Surrogate-model predictions

Formula & Space group & Case & Method & Result \\
\hline
low quartz (SiO$_2$) & - & Ga at the O position adjacent to an interstitial H atom (Ga$_{O}$–H$_{i}$) & ML-estimated HSE06 & binding energy (positive if they attract) (Ga_O(+3) + H_i(+1) → Ga_O–H_i(+4)) -1.25 eV \\
AlN & - & C at the N position adjacent to an interstitial K atom (C$_{N}$–K$_{i}$) & estimated HSE06 & binding energy (positive if they attract) (C_N(+3) + K_i(+1) → C_N–K_i(+4)) -0.42 eV \\
diamond cubic Si & Fd-3m & Bi on Si's site next to interstitial Mn & ML-predicted HSE06 & binding energy (positive if they attract) (between neutral defects) 0.44 eV \\
monoclinic ZrO$_2$ & - & Be at the Zr position adjacent to Ta at the Zr position (Be$_{Zr}$–Ta$_{Zr}$) & ML-HSE06 & binding energy (positive if they attract) (Fermi level at the conduction band's bottom) 0.18 eV \\
wurtzite GaN & P63mc & Mg on Ga's site next to Y on Ga's site & ML-estimated HSE06 & binding energy (positive if they attract) (Mg_Ga(0) + Y_Ga(0) → Mg_Ga–Y_Ga(0)) 0.08 eV \\
4H-SiC & - & Cl at the C position adjacent to S at the C position (Cl$_{C}$–S$_{C}$) & ML-estimated HSE06 & binding energy (positive if they attract) (Cl_C(+1) + S_C(+2) → Cl_C–S_C(+3)) -0.5 eV \\
HfO2 & Pca21 & As on O's site next to Si on Hf's site & ML-predicted HSE06 & binding energy (positive if they attract) (As_O(+5) + Si_Hf(0) → As_O–Si_Hf(+5)) 3.05 eV \\
cubic diamond (C) & - & Zn substitutional adjacent to an interstitial H atom (Zn$_{C}$–H$_{i}$) & ML-HSE06 & binding energy (positive if they attract) (Fermi level at mid-gap) 3.47 eV \\
α-Al$_2$O$_3$ & R$\bar{3}$c, No. 167 & C at the Al position adjacent to Li at the Al position (C$_{Al}$–Li$_{Al}$) & ML-predicted HSE06 & binding energy (positive if they attract) (between neutral defects) 5.2 eV \\
monoclinic ordered Hf$_{0.5}$Zr$_{0.5}$O$_2$ & Pc, No. 7 & Cd at the Hf position adjacent to Ti at the Hf position (Cd$_{Hf}$–Ti$_{Hf}$), ordered alloy & estimated HSE06 & binding energy (positive if they attract) (Cd_Hf(-2) + Ti_Hf(0) → Cd_Hf–Ti_Hf(-2)) 0.27 eV \\
h-BN & P63/mmc & Hf on B's site next to In on B's site & ML-estimated HSE06 & binding energy (positive if they attract) (Hf_B(-1) + In_B(-1) → Hf_B–In_B(-2)) 0.83 eV \\